| Compound | Theory | Remark | Work of separation [J/m²] |
|---|---|---|---|
| bilayer As2SbO5(OH) | ML-r2SCAN+rVV10 | this method failed a lab check | 0.28 |
| bilayer AgSbO2 | ML-r2SCAN+rVV10 | this method failed a lab check | 0.41 |
| bilayer VCl3 | ML-r2SCAN+rVV10 | this method failed a lab check | 0.20 |
| bilayer Ca(OH)2(H2O) | ML-r2SCAN+rVV10 | this method failed a lab check | 0.58 |
| bilayer GaSiSe | ML-r2SCAN+rVV10 | this method failed a lab check | 0.25 |
| bilayer AuBr | ML-r2SCAN+rVV10 | this method failed a lab check | 0.25 |
| bilayer NbI2Br2 (group 12) | ML-r2SCAN+rVV10 | this method failed a lab check | 0.21 |
| bilayer TaPd2Te3 | ML-r2SCAN+rVV10 | this method failed a lab check | 0.37 |
| bilayer Fe(OH)2 | ML-r2SCAN+rVV10 | this method failed a lab check | 0.59 |
| bilayer Bi2Se2Te | ML-r2SCAN+rVV10 | this method failed a lab check | 0.29 |
| bilayer LuI3 | ML-r2SCAN+rVV10 | this method failed a lab check | 0.18 |
| bilayer InSiTe | ML-r2SCAN+rVV10 | this method failed a lab check | 0.26 |